# Surrogate-model predictions

ML-r²SCAN predicts that MoO₃ [#14] has a mean lattice thermal conductivity with one isotope of each element at 300 K by the Boltzmann equation in r2SCAN of 5.2 W/(m K). ML-BEEF-vdW predicts that W₂Ti₃₃C₄N₃₀ [#58] has a formation energy of -1.71 eV/atom. ML-r²SCAN predicts that AlSiP [P3m1] has an electronic permittivity of 9.0. ML-r2SCAN on a learned potential's paths gives gallium diffusing interstitially in fcc Ga (path: the easiest) a migration barrier of 0.01 eV. ML-r²SCAN gives the (10-17) surface of Zr2Mn3Mg [R-3m] a surface energy of 1.69 J/m2. ML-HSE06 predicts that amorphous Ge₂₄Si₁₆Se₃₃Te₂₇ (remark: a learned potential made the glass) has a predicted gap without tail states of 1.82 eV. an ML model of a dielectric-dependent hybrid + spin-orbit coupling gives the PbSnO₃/PbTi₀.₅Hf₀.₅O₃ heterojunction, (001) orientation, at the in-plane lattice constant of Ba₀.₅Sr₀.₅TiO₃ (remark: this method failed a lab check) a hole barrier from the first layer into the second of -0.44 eV. ML-r2SCAN+rVV10 with HSE06 band edges predicts that P63/mmc Re(0001) on Fdd2 Sr3P4(010) (remark: this method failed a lab check) has an electron barrier of 0.55 eV. ML-r2SCAN, quasi-harmonic to first order predicts that In₄As₃ [#220] has a mean linear thermal expansion at 300 K by r2SCAN of 16.1 10⁻⁶/K. ML-r2SCAN with HSE06's shift predicts that amorphous Ti₄₃Te₄₂S₁₅ (remark: a learned potential made the glass; this method failed a lab check) has a predicted Tauc gap of 1.62 eV. ML-r2SCAN with HSE06 band edges predicts that a strontium-on-bismuth antisite (Sr_Bi) in SrBi₆O₂₀Ta₄ [#2] (remark: further charges may be stable) has a transition level above valence band (0/-1) of 0.59 eV. ML-r²SCAN predicts that the Ta₃Cu₄Li₅S₁₂ (010) surface [#16] has an ionization energy of 5.08 eV. ML-HSE06 + spin-orbit coupling gives the ZnSe₀.₉₃₇₅S₀.₀₆₂₅/Ga₀.₇₅Al₀.₂₅P heterojunction, (001) orientation, at the in-plane lattice constant of InP (remark: this method failed a lab check) a hole barrier from the first layer into the second of -0.51 eV. ML-DD-r2SCANH with spin-orbit coupling predicts that ZnCa₆Ge₂As₄P₄ [#19] has a predicted band gap of 1.26 eV. ML-r2SCAN+rVV10 with HSE06 band edges predicts that I4/mmm Ba2PbO4(110) on I4/mmm Ba2ZrO4(001) has a valence offset (film less substrate) of -0.52 eV. ML-r²SCAN gives CoDy₂Si₂ [#12] a formation energy of -0.77 eV/atom.